Machine-learning estimates, not calculations

At the ML-estimated HSE06 level, Ta on Hf's site next to interstitial C in HfO2 in Pca21 shows a binding energy (positive if they attract) (Ta_Hf(0) + C_i(-2) → Ta_Hf–C_i(-2)) of 0.86 eV.